According to ML-HSE06 + spin-orbit coupling, an Al0.3125In0.6875As/Al0.5In0.5P heterostructure, strained to Si0.71875Ge0.28125 (001) (remark: this method failed a lab check) has a barrier height for electrons going from In0.6875Al0.3125As to In0.5Al0.5P of 0.20 eV.

According to ML-HSE06 + spin-orbit coupling, an InP0.375As0.625/In0.125Al0.4375Ga0.4375As heterostructure, strained to InP (001) (remark: this method failed a lab check) has a barrier height for electrons going from InAs0.625P0.375 to In0.125Al0.4375Ga0.4375As of 0.57 eV.

According to ML-HSE06 + spin-orbit coupling, a Si0.15625Ge0.75Sn0.09375/Ge0.0625Si0.9375 heterostructure, strained to Ge (110) (remark: this method failed a lab check) has a barrier height for electrons going from Si0.15625Ge0.75Sn0.09375 to Si0.9375Ge0.0625 of -0.36 eV.

According to ML-HSE06 + spin-orbit coupling, an Al0.25In0.75P/CdS heterostructure, strained to InP (001) (remark: this method failed a lab check) has a barrier height for electrons going from In0.75Al0.25P to CdS of -0.57 eV.

According to ML-HSE06 + spin-orbit coupling, In0.4375Ga0.5625As/In0.5625Al0.25Ga0.1875As on InP(001) (remark: this method failed a lab check) has a barrier height for electrons going from In0.4375Ga0.5625As to In0.5625Al0.25Ga0.1875As of 0.21 eV.

According to ML-HSE06 + spin-orbit coupling, a Ga0.8125In0.1875P/GaP0.0625As0.9375 heterostructure, strained to GaP (001) (remark: this method failed a lab check) has a barrier height for electrons going from In0.1875Ga0.8125P to GaAs0.9375P0.0625 of -0.01 eV.

According to ML-HSE06 + spin-orbit coupling, a Ga0.8125In0.1875Sb/Ga0.1875Al0.8125As heterostructure, strained to In0.875Al0.125P (001) (remark: this method failed a lab check) has a barrier height for electrons going from In0.1875Ga0.8125Sb to Al0.8125Ga0.1875As of -0.04 eV.

At the ML-HSE06 + spin-orbit coupling level, a GaSb0.75As0.25/Cd0.8125Mg0.1875S0.875Te0.125 heterostructure, strained to InP (110) (remark: this method failed a lab check) shows a barrier height for electrons going from GaAs0.25Sb0.75 to Cd0.8125Mg0.1875S0.875Te0.125 of -0.46 eV.

According to ML-HSE06 + spin-orbit coupling, an Al0.9375In0.0625As/Al0.875In0.125P heterostructure, strained to GaAs (001) (remark: this method failed a lab check) has a barrier height for electrons going from In0.0625Al0.9375As to In0.125Al0.875P of -0.34 eV.

At the ML-HSE06 + spin-orbit coupling level, an Al0.5Ga0.5As0.25Sb0.75/In0.75Ga0.25As0.75Sb0.25 heterostructure, strained to GaSb (001) (remark: this method failed a lab check) shows a barrier height for electrons going from Al0.5Ga0.5As0.25Sb0.75 to In0.75Ga0.25As0.75Sb0.25 of -1.03 eV.

According to ML-HSE06 + spin-orbit coupling, a Ge0.96875Si0.03125/Ge0.3125Si0.6875 heterostructure, strained to Ge (110) (remark: this method failed a lab check) has a barrier height for electrons going from Si0.03125Ge0.96875 to Si0.6875Ge0.3125 of -0.25 eV.

At the ML-HSE06 + spin-orbit coupling level, a CdSe0.5S0.5/Ga0.875In0.125Sb heterostructure, strained to InSb (001) (remark: this method failed a lab check) shows a barrier height for electrons going from CdS0.5Se0.5 to In0.125Ga0.875Sb of 0.22 eV.

According to ML-HSE06 + spin-orbit coupling, a GaSb0.875As0.125/In0.4375Al0.5625P0.625Sb0.375 heterostructure, strained to In0.8125Al0.1875P (001) (remark: this method failed a lab check) has a barrier height for electrons going from GaAs0.125Sb0.875 to In0.4375Al0.5625P0.625Sb0.375 of 0.00 eV.

At the ML-HSE06 + spin-orbit coupling level, a Ga0.8125In0.1875As/Al0.9375In0.0625P heterostructure, strained to GaP0.9375Sb0.0625 (001) (remark: this method failed a lab check) shows a barrier height for electrons going from In0.1875Ga0.8125As to In0.0625Al0.9375P of -0.23 eV.

At the ML-HSE06 + spin-orbit coupling level, a MgS/Al0.0625Ga0.9375As0.8125P0.1875 heterostructure, strained to GaAs (001) (remark: this method failed a lab check) shows a barrier height for electrons going from MgS to Al0.0625Ga0.9375As0.8125P0.1875 of -0.39 eV.

At the ML-HSE06 + spin-orbit coupling level, a Ga0.125In0.875As/AlSb heterostructure, strained to GaAs (001) (remark: this method failed a lab check) shows a barrier height for electrons going from In0.875Ga0.125As to AlSb of 0.58 eV.